Learned estimates of DFT results for real and hypothetical materials (not calculations):

Compound & Symmetry & Case & Theory & Remark & Result \\
\hline
LaAl0.5Y0.5O3/BaZrO3 on La0.5Y0.5Al0.25Lu0.75O3(001) & - & - & an ML model of a dielectric-dependent hybrid+SOC & this method failed a lab check & E$_{c}$(BaZrO$_{3}$) - E$_{c}$(LaAl$_{0.5}$Y$_{0.5}$O$_{3}$) -1.89 eV \\
Mg$_{5}$Hg$_{3}$ & P6$_{3}$/mcm & (21$\bar{3}$0) facet & ML-r2SCAN meta-GGA & - & E$_{surf}$ 0.72 J/m^2 \\
Mn$_{3}$Al$_{4}$Cu$_{3}$Au$_{9}$ & P2/m & - & ML-DFT (PBEsol) & - & electron-phonon resistivity at 300 K 19.0 micro-ohm cm \\
SrH$_{2}$AsSb$_{4}$·H$_{2}$Sb & P2$_{1}$/m & (102) facet, from the bulk band edges & ML-HSE06 hybrid DFT & - & ionisation energy 4.53 eV \\
Sr2PO3N & Pnma & La on Sr's site, in the growth that favours it most & ML-r2SCAN with HSE06 band edges & further charges may be stable & energy of defect formation with the Fermi level at the gap centre 0.21 eV \\
ML MoTe$_{2}$/1T-TaSe$_{2}$ & - & - & ML-r2SCAN+rVV10 with HSE06 band edges & this method failed a lab check & Φ$_{Bn}$ 1.08 eV \\
Sr$_{3}$Ga$_{3}$NbGe$_{2}$O$_{14}$ & P321 & - & ML-r2SCAN meta-GGA & - & electron effective mass m* 0.89 m₀ \\
La$_{3}$AlN & Pm$\bar{3}$m & single Al ↔ La site swap, charge: 0 & ML-r2SCAN+rVV10 & - & E$_{f}$ (close antisite pair) 3.95 eV \\
Pt(111) on top of Ti-terminated 211 MAX-type Ti$_{2}$SC(0001) & - & - & ML-r2SCAN+rVV10 & this method failed a lab check & interface separation energy 5.92 J/m^2 \\
W5Si3 on 6H-SiC(000-1) & - & - & ML-r2SCAN with HSE06 band edges & this method failed a lab check & Φ$_{Bn}$ 1.21 eV \\
amorphous Si96Ti4 oxide & - & - & ML-r2SCAN with HSE06's shift & a learned potential made the glass; this method failed a lab check & estimated optical gap E$_{opt}$ from Tauc extrapolation 5.56 eV \\
CsHg2VBr8 & P-1 & - & ML-r2SCAN+rVV10 & - & electron effective mass m* 14.4 m₀ \\
YPtSn & Pnma & (112) facet & ML-r2SCAN+rVV10 & - & vacuum work function 3.90 eV \\
Hf(0001) on top of spinel-type MgAl$_{2}$O$_{4}$(001) & - & - & ML-r2SCAN+rVV10 with HSE06 band edges & - & Φ$_{Bn}$ 2.32 eV \\
Sn & R$\bar{3}$m & dilute solid solution of magnesium & ML-r2SCAN+rVV10 & - & solution energy referenced to the solute's elemental chemical potential 0.35 eV \\
Y$_{2}$C$_{2}$Te & Pnma & - & ML-r2SCAN+rVV10 & - & estimated band gap E$_{g}$ 0.00 eV \\
Ti$_{6}$Si$_{2}$Y & P$\bar{6}$2m & - & ML-DFT (PBEsol) & - & electron-phonon resistivity at 300 K 75 micro-ohm cm \\
Hf$_{3}$TiCo$_{2}$Ag$_{4}$S$_{12}$ & P$\bar{3}$1c & - & ML-HSE06 hybrid DFT & - & estimated band gap E$_{g}$ 1.26 eV \\
Ru(0001) on top of SiO$_{2}$(111) (α-cristobalite type) & - & - & ML-r2SCAN+rVV10 with HSE06 band edges & - & Φ$_{Bn}$ 4.67 eV \\
ZnZrO$_{3}$ & Pnma & - & ML-r2SCAN meta-GGA & - & α$_{V}$/3 at 300 K 8.2 ×10⁻⁶ K⁻¹ \\
ZrZn$_{2}$/Si(111) stack, with segregated Bi & - & - & ML-r2SCAN with HSE06 band edges & this method failed a lab check & Φ$_{Bn}$ 0.27 eV \\
SrBi$_{2}$Te$_{4}$ & Cmcm & neutral $\mathrm{V_{Sr}}$, strontium chemical potential at its upper limit & ML-r2SCAN+rVV10 & - & E$_{f}$ 5.03 eV \\
Re in W at 650 K & - & - & ML-r2SCAN meta-GGA & - & Gibbs free energy of grain boundary segregation -0.56 eV \\
crystalline Ta$_{3}$ZrHf$_{4}$/amorphous ZrO$_{2}$ interface, with 7 O/nm² at the interface & - & - & ML-r2SCAN meta-GGA & a learned potential made the glass & unrelaxed work of adhesion 3.02 J/m^2 \\
non-crystalline Zr$_{0.74}$Y$_{0.26}$O$_{1.87}$ & - & - & ML-r2SCAN with HSE06's shift & a learned potential made the glass; this method failed a lab check & estimated optical gap E$_{opt}$ from Tauc extrapolation 5.16 eV \\
CsRaClF$_{2}$ & P2$_{1}$/m & - & ML-HSE06 hybrid DFT & - & estimated band gap E$_{g}$ 6.49 eV \\
CaMg2N2 & P-3m1 & S on N's site & ML-HSE06 hybrid DFT & further charges may be stable & trap level E$_{t}$ − E$_{v}$ (+/0) 3.30 eV \\
GaMoO$_{4}$ & Cmmm & (010) facet & ML-r2SCAN+U & - & E$_{surf}$ 0.72 J/m^2 \\
SnHgCu2O4 & I-42m, tetragonal & neutral v_Hg center, under mercury-rich conditions & ML-r2SCAN meta-GGA & - & E$_{f}$ 0.80 eV \\
Mg5Ge2As6 & Pmma & - & ML-HSE06 hybrid DFT & - & estimated band gap E$_{g}$ 0.22 eV \\
Mg$_{2}$ZnO$_{3}$ & Pnma & $\mathrm{La_{Mg}}$, at the chemical potential limit most favorable to the defect & ML-r2SCAN with HSE06 band edges & further charges may be stable & energy of defect formation with the Fermi level at the gap centre 1.73 eV \\
BaPbSn & P3m1 & - & ML-HSE06 hybrid DFT & - & estimated band gap E$_{g}$ 0.08 eV \\